Surrogate-model predictions

Calculations on rhombohedral BaNiF$_{6}$(10-10) on tetragonal K$_{2}$PdCl$_{4}$(001) with estimated r2SCAN+rVV10 yield a work of separation of 0.62 J/m².
Calculations on Pmmn CuTe(001) on I41/amd Mo2N(101) with estimated r2SCAN+rVV10 yield a work of separation of 2.08 J/m².
Calculations on rock-salt NdTe(100) on B2 TiRe(110) with estimated r2SCAN+rVV10 yield a work of separation of 2.49 J/m².
Calculations on P63/mmc MoSe2(0001) on Fdd2 PtF4(100) with estimated r2SCAN+rVV10 yield a work of separation of 0.63 J/m².
Calculations on Fm-3m ThGe(100) on Pm-3m LaCd(100) with estimated r2SCAN+rVV10 yield a work of separation of 1.85 J/m².
With estimated r2SCAN+rVV10, we obtain for fcc Al(111) on monoclinic MgWO$_{4}$(010) (remark: this method failed a lab check: work of separation) a work of separation of 0.62 J/m².
Calculations on 4H-CdBr$_{2}$(0001) [4H polytype] on cubic Ge(111) with estimated r2SCAN+rVV10 yield a work of separation of 0.35 J/m².
Calculations on tetragonal NbTe$_{4}$(100) on L12 NbIr$_{3}$(110) with estimated r2SCAN+rVV10 yield a work of separation of 2.33 J/m².